Approximate values from a learned model for possibly hypothetical materials (not simulated directly).

ML-r2SCAN+rVV10 with HSE06 band edges run on Cmcm Nb2B3(010) on Pmn21 Cu2HgSiS4(010) (remark: this method failed a lab check) finished: hole injection barrier = 0.91 eV